Values estimated by a neural network for materials that may not exist.

- Mg2RuSi2 (C2/m): ML-r2SCAN absorption of a small sphere in water (400 to 700 nm) 15 μm²/μm³
- Lu4Rh7As6 (Im-3m): ML-r2SCAN absorption of a small sphere in water (400 to 700 nm) 15 μm²/μm³
- Gd2CoSn4 (Pnma): ML-r2SCAN absorption of a small sphere in water (400 to 700 nm) 12 μm²/μm³
- Y2ZrGa2 (P4/mbm): ML-r2SCAN absorption of a small sphere in water (400 to 700 nm) 22 μm²/μm³
- Sc2Ag3Sn21Pd7 (P2_1/m): ML-r2SCAN absorption of a small sphere in water (400 to 700 nm) 12 μm²/μm³
- AgRhSe4 (C2/m): ML-r2SCAN absorption of a small sphere in water (400 to 700 nm) 15 μm²/μm³
- Ba3AgN (Pm-3m): ML-r2SCAN+rVV10 absorption of a small sphere in water (400 to 700 nm) 20 μm²/μm³
- Ba3Sr3Zn4Co6Cu2 (P1): ML-r2SCAN absorption of a small sphere in water (400 to 700 nm) 21 μm²/μm³
- Mn3Cr3C (P2_1/c): ML-r2SCAN absorption of a small sphere in water (400 to 700 nm) 12 μm²/μm³
- PrAuGe (P63/mmc): ML-r2SCAN absorption of a small sphere in water (400 to 700 nm) 17 μm²/μm³
- MgTiAg4Au6 (P3m1): ML-r2SCAN absorption of a small sphere in water (400 to 700 nm) 19 μm²/μm³
- NbTi2Te2 (I4/mmm): ML-r2SCAN absorption of a small sphere in water (400 to 700 nm) 13 μm²/μm³